{"formula": "Ag7Te3S", "sg": "Cm", "case": "(301) surface", "xc": "ML-r2SCAN+rVV10", "work function φ [eV]": 5.34}